ML estimates for materials that may not exist (not first-principles results)

ML-r2SCAN shifted to the HSE06 gap run on IrSr3KO6 [R-3c, no. 167] finished: ideal solar conversion efficiency of a 0.5 micron thick PV cell without phonon-assisted absorption = 24.8 %
ML-r2SCAN shifted to the HSE06 gap run on PaSmO4 [Fd-3m, no. 227] finished: ideal solar conversion efficiency of a 0.5 micron thick PV cell without phonon-assisted absorption = 0.0 %
ML-r2SCAN+rVV10 shifted to the HSE06 gap run on Cs3Sb2I9 [P63/mmc] finished: ideal solar conversion efficiency of a 0.5 micron thick PV cell without phonon-assisted absorption = 15.0 %
ML-r2SCAN+rVV10 shifted to the HSE06 gap run on Ca2BaNa3Sb3 [Amm2, no. 38] finished: ideal solar conversion efficiency of a 0.5 micron thick PV cell without phonon-assisted absorption = 24.7 %